Values estimated by a neural network.

1. monoclinic Ga₂O₃(100)/HfN(100): ML-r2SCAN+rVV10 (remark: this method failed a lab check) work of separation W_sep 2.23 J/m2
2. Cr (Pm-3n), dilute Ru solute: ML-r2SCAN meta-GGA solution energy E_sol (elemental solute reference) 0.43 eV
3. amorphous As2Se82Te16: ML-r2SCAN+rVV10 (remark: a learned potential made the glass) gravimetric density 4.52 g/cm3
4. InAlAs₂(110) with a Pt₂Te₃ overlayer: ML-r2SCAN meta-GGA interfacial energy 0.53 J/m2
5. Ca₃InGa₃(001) surface (C2/m, #12): ML-DFT (PBEsol) E_vac − EF 3.24 eV
6. RhNi(100) surface (Pm-3m, #221): ML-r2SCAN meta-GGA r²SCAN adsorption energy of H -0.65 eV
7. Sc₈IBr₃F₂₀ (P-1, #2): ML-r2SCAN meta-GGA average electron effective mass 9.5 m_e
8. CaSnO3/SrSnO3 on PbTiO3(001): an ML model of a dielectric-dependent hybrid + spin-orbit coupling (remark: this method failed a lab check) band offset CBM(second layer) − CBM(first layer) -0.44 eV
9. NiZrBr₆(0001) surface (P-31c, #163): ML-r2SCAN+rVV10 E_vac − E_VBM 7.12 eV
10. PdSe₂F₁₂ (P-1, #2): ML-HSE06 hybrid DFT high-frequency dielectric constant 2.45
11. WNi4 on F-terminated diamond(001): ML-r2SCAN with HSE06 band edges (remark: this method failed a lab check) φBn 1.35 eV
12. Bi in the Rh matrix (T = 600 K): ML-r2SCAN meta-GGA free energy change per solute atom on segregation from the bulk to grain boundaries -0.94 eV
13. ThTiSi(101) surface (I4/mmm, #139): ML-RPBE RPBE ΔE_ads(*H) -0.91 eV
14. amorphous SiO₂/HfO₂ gate stack with 50% Ca–50% Ta oxide dipole layer: ML-r2SCAN meta-GGA (remark: a learned potential made the glass; this method failed a lab check; the HfO2 is largely crystalline) Vth change -0.472 V
15. MnIn₂AlS₆ (C2/c, #15), at 300 kelvin: ML-r2SCAN meta-GGA isotopically pure lattice thermal conductivity 2.33 W m-1 K-1
16. MnFe2TiO6 (R3), at 300 K: ML-r2SCAN meta-GGA isotopically pure lattice thermal conductivity 7.9 W m-1 K-1
17. RbScMo2O8 (P4/nnc): ML-r2SCAN meta-GGA average electron effective mass 1.76 m_e
18. Zr₈C₃As₄ (R-3m, #166): ML-r2SCAN meta-GGA predicted band gap 0.00 eV
19. La2Fe2GaCu3 (P1): ML-r2SCAN meta-GGA bulk elastic modulus 77 GPa
20. SrCa2Ge6 (P6/mmm): ML-r2SCAN meta-GGA bulk elastic modulus 50.1 GPa
21. CuZn₂MnSe₄ (I-42m, #121): ML-HSE06 hybrid DFT predicted band gap 0.00 eV
22. Sn₀.₄₂In₀.₃₂Ga₀.₁₆Zn₀.₁O₁.₆₆ glass: ML-r2SCAN+rVV10 (remark: a learned potential made the glass) formation energy per atom (E_form) -1.79 eV atom⁻¹
23. AgInZrS4 (P4122): ML-r2SCAN+rVV10 E_form -1.08 eV atom⁻¹
24. Tl₄YAc₃S₈ (R-3m, #166): ML-r2SCAN+rVV10 average electron effective mass 0.94 m_e